Estimates, from a fitted model

For each compound: ML-estimated shear modulus [GPa]; ML-estimated melting temperature T_m [K]; ML-estimated bulk modulus [GPa]; ML-estimated formation enthalpy [eV/atom]
Ba0.92Ni4Sb7.05Sn4.95 = 44.4 1070 84 -0.31
PrMo6O8 = 74 1882 168 -1.96
O3SmTm = 77 2475 154 -3.87
Cd3In2 = 9.8 458 46.7 -0.03
VBSb (Cmcm) = 86 1723 126 -0.33
Zn2.43Fe0.47Sr0.12Al1.8612Ga0.1188Si3O12 = 86 1666 179 -2.84
Tb0.63Yb0.07Dy0.02Sc0.25VIn0.03O4 = 49.2 1940 132 -3.12
AgCdInSe3 = 13.9 1170 47.2 -0.55
Zn0.97Co0.007Mg0.007Fe0.01Ca0.006CO3 = 52 1137 129 -1.69
cubic Ca0.12Mn0.486Al1.98Zn1.944Fe0.47Si3O12 (Ia-3d, #230) = 94 1672 190 -2.87
Ce3Mn8Sn8 = 41.5 1332 65 -0.36
NaNdO2 = 49.1 2110 85 -2.97
GeTe2Zn = 18.2 952 32.0 -0.32
Er1.6Tm0.4SnO = 43.6 1959 90 -2.04
CrTa = 84 2409 222 -0.06
NbMg2 (P63/mmc) = 40.8 1322 78 0.02
In2MnO10Si3 = 65 1690 151 -2.63
hexagonal B4GdNb (P6/mmm, #191) = 191 2827 214 -0.81
AlB4SiTi6 = 131 2263 167 -0.79
C2Hf3Si = 134 2973 197 -0.99
Al2O7SrY2 = 109 2076 176 -3.65
hexagonal CrMn2 (P6_3/mmc, #194) = 89 1606 143 -0.07
C2O2Sm = 35.8 1649 90 -1.89
Sr2Li10S2O13 = 34.7 1328 63 -2.44